Machine-learning estimates, not calculations

Calculations on P63mc CuI(11-20) on Fm-3m Rb2PtCl6(100) with ML-estimated r2SCAN+rVV10 yield a work of separation of 0.18 J/m².
With ML-estimated r2SCAN+rVV10, we obtain for BaZnF4(010) on top of NdPdBi(110) a work of separation of 0.77 J/m².
With ML-estimated r2SCAN+rVV10, we obtain for Ni(100) on top of AlP(100) (remark: this method failed a lab check: work of separation) a work of separation of 3.57 J/m².
Calculations on Fm-3m LuS(100) on P63/mmc Re(10-10) with ML-estimated r2SCAN+rVV10 yield a work of separation of 2.54 J/m².
With ML-estimated r2SCAN+rVV10, we obtain for Nb3Ge(111) on top of Bi3Se4(0001) a work of separation of 2.93 J/m².
With ML-estimated r2SCAN+rVV10, we obtain for InBi(001) on top of Nb3Se4(11-20) a work of separation of 0.42 J/m².
Calculations on Sn(110) on top of Sb2Se3(100) with ML-estimated r2SCAN+rVV10 (remark: this method failed a lab check: work of separation) yield a work of separation of 0.38 J/m².
With ML-estimated r2SCAN+rVV10, we obtain for Cr3C2(001) on top of Sr2TiO4(001) (remark: this method failed a lab check: work of separation) a work of separation of 1.34 J/m².
With ML-estimated r2SCAN+rVV10, we obtain for NiSb(10-10) on top of K3P(10-10) (remark: this method failed a lab check: work of separation) a work of separation of 0.76 J/m².
With ML-estimated r2SCAN+rVV10, we obtain for MgAg(110) on top of Y2C(0001) a work of separation of 2.07 J/m².
Calculations on TaSi2(10-10) on top of hexagonal La(0001) with ML-estimated r2SCAN+rVV10 yield a work of separation of 3.05 J/m².
With ML-estimated r2SCAN+rVV10, we obtain for TaB2(0001) on top of LaPt2(110) a work of separation of 4.19 J/m².
With ML-estimated r2SCAN+rVV10, we obtain for Co3O4(100) on top of Cu3TaSe4(100) a work of separation of 1.28 J/m².
Calculations on Nd(0001) on top of KLaTe2(0001) with ML-estimated r2SCAN+rVV10 (remark: this method failed a lab check: work of separation) yield a work of separation of 0.19 J/m².
With ML-estimated r2SCAN+rVV10, we obtain for P63/mmc SrAgP(0001) on R-3m KLaS2(0001) a work of separation of 1.58 J/m².
Calculations on Ti3Al(10-10) on top of tetragonal MoO2(100) with ML-estimated r2SCAN+rVV10 yield a work of separation of 4.21 J/m².